Machine-learning estimates, not calculations

{"formula": "iridium oxide (110)/GaO2H(100) stack", "xc": "ML-predicted r2SCAN+rVV10", "remark": "this method failed a lab check: work of separation", "work of separation per unit area [J/m^2]": 1.1}
{"formula": "tantalum oxynitride (100)/calcium fluoride (110) stack", "xc": "ML-predicted r2SCAN+rVV10", "work of separation per unit area [J/m^2]": 0.96}
{"formula": "dimolybdenum nitride (001)/trinickel diselenide (10-11) stack", "xc": "ML-predicted r2SCAN+rVV10", "work of separation per unit area [J/m^2]": 2.4}
{"formula": "P3121 IrGe4(10-11) on Fm-3m KCl(100)", "xc": "ML-predicted r2SCAN+rVV10", "remark": "this method failed a lab check: work of separation", "work of separation per unit area [J/m^2]": 0.32}